Estimated by a model fitted to DFT

monoclinic HfO2, Ca on Hf's site next to Cd on Hf's site by ML-predicted HSE06 -> energy released by the reaction Ca_Hf(-2) + Cd_Hf(-2) → Ca_Hf–Cd_Hf(-4) -0.71 eV
4H-SiC (P63mc), vanadium (V, which isn't a vacancy) on Si's site next to interstitial vanadium (V, which isn't a vacancy) by ML-HSE -> binding energy (positive means attraction) for vanadium_Si^0 + vanadium_i^+1 -> (vanadium_Si-vanadium_i)^+1 1.56 eV
corundum (Al2O3), complex of Hf replacing an Al atom and Y replacing an Al atom by ML-HSE06 (remark: shallow levels aren't counted) -> transition level above valence band (0/-1) 7.06 eV
monoclinic ZrO2, first-neighbour pair formed by a single W atom replacing Zr and the Sc_Zr substitutional defect by surrogate HSE06 -> binding energy (positive if they attract) (Sc_Zr(-1) + W_Zr(+2) → Sc_Zr–W_Zr(+1)) 0.55 eV